At ambient conditions the ML-estimated refractive index of K$_{2}$ZnBi$_{0.2}$S$_{1.8}$O$_{8}$ is 1.61.

It is known that Sr2La3Si5 has an ML-estimated Debye temperature of 330 K.

Parameter used for Dy$_{3}$In$_{0.5}$GeMo$_{0.35}$S$_{6.65}$ — ML-estimated energy gap: 1.81 electronvolts

ML-estimated shear modulus of BBe$_{2}$Ge$_{3}$ (space group P6/mmm) is 70 gigapascals at RT.

The ML-estimated incompressibility of Fe$_{3}$P$_{5}$ at room temperature is 158 GPa.

Mn$_{0.54}$Al$_{2}$Fe$_{0.46}$O$_{4}$? ML-estimated bandgap is 2.95 eV.

The ML-estimated formation enthalpy per atom of Cu2ScNaCl6 equals -1.65 eV/atom.

Br$_{6}$Rb$_{2}$Si is associated with an ML-estimated volume per atom of 32 Å³.

Summary
Ca$_{0.82}$Be$_{0.18}$O
ML-estimated energy gap: 6.63 electron volts

For comparison, Cd(ScO2)2 has an ML-estimated band gap of 4.47 eV.

The ML-estimated band gap shown by Li$_{6}$P$_{4}$S$_{9}$ (space group P1) is 2.66 eV.

At ambient conditions the ML-estimated Young's modulus of AsMg is 82 GPa.

The room-temperature ML-estimated index of refraction of BaGd$_{2}$Pd$_{2}$Se$_{6}$ is 3.30.

props['I$_{4}$Na$_{2}$Zn (space group P2$_{1}$/m)']['ML-estimated bandgap'] = '4.54 electronvolts'

Among its properties, P2$_{1}$2$_{1}$2$_{1}$ Cu$_{2}$PtS$_{3}$ has an ML-estimated enthalpy of formation of -0.21 eV/atom.

One useful number: Zn$_{0.89}$Co$_{0.11}$O has an ML-estimated formation enthalpy of -1.72 eV/at..